Values estimated by a neural network for real and hypothetical materials:

| Formula | Space group | Case | Theory | Remark | (-1/0) charge transition level above the VBM [eV] |
|---|---|---|---|---|---|
| GeP7 | P21/c, monoclinic | Be-for-Ge substitution (Be(Ge)) | ML-r²SCAN+rVV10 with HSE06 band edges | further charges may be stable | 1.06 |
| C18H14N4O2 | P-1, triclinic | native H interstitial (H(i)) | ML-DD-RSH-CAM | further charges may be stable | 3.61 |
| GaAlSb2 | P-4m2, tetragonal | Mg-for-Ga substitution (Mg(Ga)) | ML-DD-RSH-CAM | further charges may be stable | 0.00 |
| Sr2ZnPdO5 | Cmc21, orthorhombic | C-for-O substitution (C(O)) | ML-DFT-HSE06 | further charges may be stable | 1.74 |
| La2Cu2Se3S | P21, monoclinic | N-for-S substitution (N(S)) | ML-DFT-HSE06 | further charges may be stable | 0.01 |
| Sr2B4BrN5 | Cc, monoclinic | Li-for-Sr substitution (Li(Sr)) | ML-r²SCAN with HSE06 band edges | further charges may be stable | 0.88 |
| NiPt15Se16 | Fmmm, orthorhombic | As-for-Se substitution (As(Se)) | ML-DD-RSH-CAM | further charges may be stable | 0.19 |
| NbSBr3 | P2/c | Nb vacancy | ML-DFT-HSE06 | further charges may be stable | 0.85 |